titanium aluminum carbide 312 (0001) (P6_3/mmc) on gallium nitride (100) (F-43m), coincidence cell 2 by ML-r2SCAN+rVV10 (remark: this method failed a lab check) -> interface separation energy 5.7 J/m^2
PtCoO2 (01-12) (R-3m) on titanium digermanide (001) (Fddd), coincidence cell 2 by ML-r2SCAN+rVV10 (remark: this method failed a lab check) -> interface separation energy 2.7 J/m^2